Rough figures, taken from calculations and perturbed at random

At the approximate r²SCAN level, Zr interstitial migration in θ-Al<sub>2</sub>O<sub>3</sub> (C2/m, monoclinic) (net charge +4) (remark: r2SCAN's barrier changed by +0.51 eV from the smaller supercell to the larger, so it may not be converged in the cell's size; In r2SCAN a form with the displaced host atom further from the guest, or the host further rearranged, lies up to 0.3 eV below the lowest compact form) shows a migration barrier height along [0 1 0] of 1.64 eV.
At the approximate HSE06 level, a Mg–C defect pair (Mg<sub>Hf</sub>–C<sub>O</sub>) in polar orthorhombic HfO<sub>2</sub> (Pca2<sub>1</sub>, orthorhombic) (remark: the host may rearrange around C_O(+6); C_O(+6) may not be converged) shows a complex binding energy (C<sub>O</sub><sup>6+</sup> + Mg<sub>Hf</sub><sup>2-</sup> ⇌ (C<sub>O</sub>–Mg<sub>Hf</sub>)<sup>4+</sup>, energy released on pairing) of 3.11 eV.
According to approximate HSE06, a Sr–Mg defect pair (Sr<sub>Zr</sub>–Mg<sub>Zr</sub>) in baddeleyite (ZrO<sub>2</sub>) has a complex binding energy (E<sub>F</sub> = E<sub>v</sub> + E<sub>g</sub>/2, energy released on pairing) of -0.6 eV.
At the approximate HSE06 level, a vanadium substitutional on Si paired with a Ge substitutional on Si in 4H-SiC shows a (+/0) CTL above the VBM of 1.3 eV.